Crystal  Space group  Case  Method  Remark  Result
In₂SiF₆  P6₃mc  -  ML-r²SCAN  -  hole effective mass mp* 3 m_e
CaLa₂H₈  Immm  -  ML-r²SCAN  -  shear modulus 40 GPa
RaCoGe₃IO₁₂  R3  -  ML-r²SCAN  -  estimated VBM–CBM gap 1.7 eV
BeSnAsP  I2₁2₁2₁  -  ML-r2SCAN and r2SCAN+rVV10  -  total (electronic + ionic) dielectric constant 12
In0.0625Al0.9375Sb/Al0.75Ga0.25Sb on GaSb(001)  -  -  ML-HSE06 + SOC  this method failed a lab check  conduction-band offset (second layer minus the first layer) 0.0 eV
Lu₄AlN₃  P6₃/mmc  neutral Al vacancy (V_Al), Al-rich conditions  ML-r²SCAN  -  formation energy 2.3 eV
Sm4O4S3  Amm2  at 300 K  ML-r²SCAN  -  κL (isotopically pure) 7 W/mK
Sc₃In₄₀Hg₄Sb₁₆Pb  I422  -  ML-r²SCAN  -  estimated VBM–CBM gap 0.0 eV
KTbYAgO₄  Cmcm  -  ML-r2SCAN+rVV10  4f levels left out  estimated VBM–CBM gap 3.1 eV
BaNi2S4  P21/m  Ni vacancy, in the growth that favours it most  ML-r2SCAN with HSE06 band edges  further charges may be stable  defect formation energy at mid-gap 1.4 eV
Ti  P6₃/mmc  single magnesium impurity atom  ML-r²SCAN  -  solution energy relative to the elemental solute 0.6 eV
amorphous 72SiO₂·14.3P₂O₅·13.7SrO  -  -  ML-r2SCAN+rVV10  a learned potential made the glass  Young's modulus 55 GPa